Estimates from a network trained on simulations for possibly hypothetical materials.

| compound | functional | remark | total dielectric constant (electronic + ionic) |
|---|---|---|---|
| amorphous AlYTiOx (Al:Y:Ti = 52:37:11) | ML-r2SCAN meta-GGA | a learned potential made the glass | 14.0 |
| amorphous W58Ag42 oxide | ML-r2SCAN meta-GGA | a learned potential made the glass | 14.3 |
| amorphous TiNbBiSiOx (Ti:Nb:Bi:Si = 55:27:14:4) | ML-r2SCAN meta-GGA | a learned potential made the glass | 27.9 |
| amorphous SiAlMgOx (Si:Al:Mg = 43:30:27) | ML-r2SCAN meta-GGA | a learned potential made the glass | 6.65 |
| amorphous yttrium aluminum oxide (Y0.87Al0.13O1.5) | ML-r2SCAN meta-GGA | a learned potential made the glass | 17.3 |
| amorphous Y88Hf12 oxide | ML-r2SCAN meta-GGA | a learned potential made the glass | 18.7 |
| amorphous Al46Te40W14 oxide | ML-r2SCAN meta-GGA | a learned potential made the glass | 11.9 |
| amorphous Zn51Si49 oxide | ML-r2SCAN meta-GGA | a learned potential made the glass | 7.5 |
| amorphous Ti–As (23 at.% Ti and 77 at.% As, 2.268 g/cc) | ML-r2SCAN meta-GGA | a learned potential made the glass | 20.4 |
| amorphous SiYGeOx (Si:Y:Ge = 73:15:12) | ML-r2SCAN meta-GGA | a learned potential made the glass | 5.67 |
| amorphous Hf-La-Si-O-N (cation ratio Hf:La:Si = 65:21:14, N/(N+O) = 0.31) | ML-r2SCAN meta-GGA | a learned potential made the glass | 20.9 |
| amorphous TiMgOx (Ti:Mg = 56:44) | ML-r2SCAN meta-GGA | a learned potential made the glass | 20.8 |